Formula, Symmetry, Functional, Remark, Predicted onset energy in excess of the band gap Eg [eV]
Pr3HfAs2F7, R3m, ML-r²SCAN shifted to the HSE06 gap, 4f levels left out, 0.100